Machine-learning estimates, not calculations

Task: estimate the ML-r2SCAN+rVV10 result for the R3m BaTiO3 (11-20)/Cmcm Sr3Sn2O7 (100) interface.
Answer: work of separation 0.7 J/m²

Task: estimate the ML-r2SCAN+rVV10 result for the Pm-3m NdCd (110)/P6_3/mmc Ti3AlC2 (0001) interface.
Answer: work of separation 2.9 J/m²

Task: estimate the ML-r2SCAN+rVV10 result for the P-3m1 Ta2C (0001)/Fd-3m Si (100) interface (remark: this method failed a lab check: work of separation).
Answer: work of separation 4 J/m²

Task: estimate the ML-r2SCAN+rVV10 result for the Pn-3m Ag2O (100)/Fm-3m RbBr (100) interface.
Answer: work of separation 0.8 J/m²

Task: estimate the ML-r2SCAN+rVV10 result for the P6_3/mmc RhTe (10-10)/Cmce BaB2Se6 (001) interface (remark: this method failed a lab check: work of separation).
Answer: work of separation 0.3 J/m²

Q: What does ML-r2SCAN+rVV10 give for the Pbam Ru5Si3 (100)/Fm-3m ScSe (100) interface?
A: The work of separation is 2.5 J/m².

Task: estimate the ML-r2SCAN+rVV10 result for the Cmcm ZrTe5 (021)/P-6m2 WC (10-11) interface.
Answer: work of separation 2 J/m²

Q: What does ML-r2SCAN+rVV10 give for the P2_1/c Co2Al9 (001)/Cmcm HfGe2 (010) interface?
A: The work of separation is 3.2 J/m².

Q: What does ML-r2SCAN+rVV10 give for the Pnma ZrPtGe (100)/P6_3/mcm Ti5Si3 (10-11) interface?
A: The work of separation is 3.4 J/m².

Q: What does ML-r2SCAN+rVV10 give for the P6_3/mmc Pt2Si3 (0001)/Fm-3m BaSe (100) interface (remark: this method failed a lab check: work of separation)?
A: The work of separation is 1 J/m².

Task: estimate the ML-r2SCAN+rVV10 result for a Sb (0001)/ZrC (110) stack (remark: this method has passed no lab check, and failed one on pairs that react).
Answer: work of separation 1.8 J/m²

Task: estimate the ML-r2SCAN+rVV10 result for P63/mmc Pt2Si3(0001) on P63/mmc InSe(0001) (remark: this method failed a lab check: work of separation).
Answer: work of separation 0.8 J/m²

Q: What does ML-r2SCAN+rVV10 give for the P-6m2 WN (0001)/P-3m1 SrZn2As2 (10-11) interface (remark: this method failed a lab check: work of separation)?
A: The work of separation is 2 J/m².

Q: What does ML-r2SCAN+rVV10 give for the Fm-3m PrH2 (110)/Pmc2_1 AlGaN2 (010) [wurtzite (10-10)] interface (remark: this method failed a lab check: work of separation)?
A: The work of separation is 1.7 J/m².

Task: estimate the ML-r2SCAN+rVV10 result for P-62m Pd2Ge(11-21) on Fm-3m Ni(110).
Answer: work of separation 3.5 J/m²

Task: estimate the ML-r2SCAN+rVV10 result for the Pnnm NiSb2 (010)/I4_1md NbP (101) interface.
Answer: work of separation 1.8 J/m²